Q: What does ML-r2SCAN give for In7La4Pd2Pt2Y6 (No. 189)?
A: The interband ε2 (1.5 eV) is 27.2.